Surrogate-model predictions for real and hypothetical materials.

ML-GW (G0W0@r2SCAN) run on ScTaF8 (space group P-1) finished: estimated bandgap = 10.2 eV
ML-DFT-r2SCAN run on Zr-Ag-Sn compound ZrAg32Sn31 (space group #215) finished: compression modulus = 69 GPa
ML-DD-RSH-CAM run on ordered Cd0.5Mg0.5S (space group #115), hydrogen interstitial defect (H(i)) (remark: further charges may be stable) finished: (+1/0) thermodynamic transition level above the valence band edge = 3.2 eV
ML-DFT-r2SCAN run on Si(110) covered by Er2Pt finished: areal energy density of the interface = 0.1 J/m2
ML-DFT-r2SCAN run on La-Au-Ga compound LaAu3Ga7 (space group #38), (1 0 1)-oriented surface finished: WF = 4.1 eV
ML-r2SCAN+U run on copper beryllium oxide (CuBeO2) (space group #115) (remark: without LO-TO splitting) finished: highest optical phonon frequency at Γ = 775 cm⁻¹
ML-DFT-r2SCAN run on amorphous Sc60Sr40 oxide (remark: a learned potential made the glass) finished: static dielectric constant ε_0 = 16
ML-r2SCAN+rVV10 with HSE06 band edges run on Ru(0001) on a NaF(001) substrate finished: φ_Bn = 4.3 eV